# Machine-learning estimates for real and hypothetical materials (not first-principles results)

Calculations on AsFePdPt [I-4m2, no. 119] with ML-HSE06 hybrid DFT yield a predicted band gap of 0.00 eV.
Calculations on a hexagonal cobalt (0001)/HgCdO2 (11-1) stack with ML-r2SCAN+rVV10 with HSE06 band edges (remark: this method failed a lab check) yield an electron barrier of 0.04 eV.
With ML-r2SCAN+rVV10 with HSE06 band edges, we obtain for barium molybdate (001) covered by ErAuSn (110) (remark: 4f levels left out) a valence offset (film less substrate) of 4.85 eV.
Calculations on amorphous La45N30Ca25 oxide with ML-r2SCAN meta-GGA (remark: a learned potential made the glass) yield a static dielectric constant of 17.7.
Calculations on a (001)-oriented CaH2 surface [Pnma, no. 62] (from the bulk band edges) with ML-HSE06 hybrid DFT yield an ionization potential of 5.17 eV.
With ML-r2SCAN meta-GGA, we obtain for Ba3In2Sn3 [Cmcm, no. 63] a plasma frequency of 1.37 eV.
Calculations on Zn2ScAlSe5 [R3m] with ML-r2SCANh yield an electronic permittivity of 6.31.
Calculations on HgMo3S6 [P6_322, no. 182] with ML-r2SCAN+rVV10 yield a mean lattice thermal conductivity with one isotope of each element at 300 K by the Boltzmann equation in r2SCAN of 10.4 W/(m K).
With an ML model of the study of adsorption in HSE06+D4 (starting from r2SCAN's structures), we obtain for a (20-1)-oriented Ag2Br4Tl2Zr surface [C2/m, no. 12] an adsorption energy of OH by HSE06+D4 of -0.26 eV.
Calculations on C on Sb's site in AlSbTe3 [P-3m1] with ML-HSE06 hybrid DFT (remark: further charges may be stable) yield a transition level above valence band (+1/0) of 0.08 eV.
With ML-r2SCAN meta-GGA, we obtain for Hf2Pd3Si [R-3m, no. 166] a bulk modulus of 188 GPa.
With ML-HSE06 hybrid DFT, we obtain for Br8KTl2U [P1, no. 1] a predicted band gap of 2.25 eV.
With ML-r2SCAN meta-GGA, we obtain for B2Ba2Os2Sc [Fddd, no. 70] a bulk modulus of 45.9 GPa.
Calculations on BiCd(OH)Pb2·5H2O [Cm, no. 8] with ML-optB86b-vdW yield a formation energy of -0.85 eV per atom.
Calculations on a Nb3Ga2 contact to SiGe (001) with ML-r2SCAN meta-GGA yield an interface energy of 0.91 J/m².
With ML-r2SCAN+U, we obtain for a neutral O vacancy in NiAs3O8 [Iba2] (O-rich) a formation energy of 1.78 eV.
With ML-r2SCAN meta-GGA, we obtain for ZrSnGe [C2/m] a formation energy of -0.47 eV per atom.
With ML-r2SCAN+rVV10, we obtain for As2Fr2S6Sn [P-3m1, no. 164] a hole mass of 1.39 m_e.
With an ML model of a dielectric-dependent hybrid with spin–orbit coupling, we obtain for the interface of β-(AlxGa1−x)2O3 (x = 0.125) with β-Ga2O3, (001) orientation, at the in-plane lattice constant of β-AlIn0.5Ga0.5O3 (remark: this method failed a lab check) a hole barrier from the first layer into the second of 0.01 eV.
With ML-r2SCAN+rVV10, we obtain for Ga(010) on ZrSiO4(100) (zircon structure) (remark: this method failed a lab check) a work of separation of 0.75 J/m².
Calculations on Al8Ga9In3S12Sb12 [Pmm2, no. 25] with ML-HSE06 hybrid DFT yield a predicted band gap of 1.00 eV.
With ML-r2SCAN+rVV10 with HSE06 band edges, we obtain for sulfur on the bismuth site (SBi) in Bi2NiS5 [C2/m, no. 12] (in the growth regime where the defect forms most readily) (remark: further charges may be stable) a formation energy with Fermi level in mid gap of 1.04 eV.
Calculations on a niobium carbide contact to zinc oxide (000-1) with ML-r2SCAN meta-GGA yield an interface energy of -1.56 J/m².
With ML-HSE06 with spin–orbit coupling, we obtain for In0.625Ga0.375As0.6875P0.3125/Al0.9375Ga0.0625As0.0625Sb0.9375 on CdSe(001) (remark: this method failed a lab check) a hole barrier from the first layer into the second of -0.17 eV.
With ML-HSE06 with spin–orbit coupling, we obtain for CdS0.25Se0.4375Te0.3125/Al0.0625Ga0.9375Sb on GaSb(001) (remark: this method failed a lab check) a hole barrier from the first layer into the second of -1.08 eV.
With ML-r2SCAN meta-GGA, we obtain for crystalline NbZrN2 on amorphous ZrO2 (remark: a learned potential made the glass) a unrelaxed work of separation of 2.41 J/m².
Calculations on a neutral vacant nitrogen site (VN) in C16H12N2 [P2_1/c, no. 14] (μ_N at the N-rich limit) with ML-r2SCAN meta-GGA yield a formation energy of 2.31 eV.
Calculations on As2O7Sn [P2_12_12_1, no. 19] with ML-r2SCAN meta-GGA yield a static dielectric constant of 6.8.
With ML-r2SCAN with hybrid band edges, we obtain for the a-Hf2Lu2O7/monolayer tungsten disulfide heterojunction (remark: a learned potential made the glass; this method failed a lab check) an electron barrier of 2.54 eV.
Calculations on the interface of AlxGa1−xAs (x = 0.4375) with HgxZn1−xSe (x = 0.3125), (001) orientation, at the in-plane lattice constant of Si0.1875Ge0.8125 with ML-HSE06 with spin–orbit coupling (remark: this method failed a lab check) yield a hole barrier from the first layer into the second of 0.29 eV.
With ML-r2SCAN with HSE06 band edges, we obtain for a Nb3Ga2 contact to gallium nitride (000-1) (remark: this method failed a lab check) an electron barrier of 1.06 eV.
Calculations on a (100)-oriented AgBaNiSe4Si surface [I-4, no. 82] with ML-r2SCAN meta-GGA yield an ionization potential of 4.87 eV.